compound  space group  theory  K0 [GPa]
Zr15V5Sn3Pt  Fm-3m  ML-r²SCAN  108
Be3In2O4  C2221  ML-r²SCAN  94
Fe2Ru4Sb3Sc2Zr  I4/mmm, no. 139  ML-GGA-PBEsol  185
Ba5Co6O29Sn3Zr6  P-1, no. 2  ML-r2SCAN+U  139